ML estimates for materials that may not exist.

formula	space group	case	theory	remark	result
Sn5TeSe4	C2/m	-	ML-r2SCAN+rVV10	-	ΔEf -0.40 eV/atom
Sm₃Mn₃Cu₉IrAu₆	P4/mmm	-	ML-DFT (PBEsol)	-	compression modulus 130 GPa
cubic La(110) on top of tetragonal BaTiO₃(100)	-	-	ML-r2SCAN+rVV10	this method failed a lab check	work of interfacial separation 2.79 J m-2
(100)-oriented CrVO₂(OH)₂ surface	P2₁/c	from the bulk band edges	ML-HSE06 hybrid DFT	-	ionization potential (IP) 5.03 eV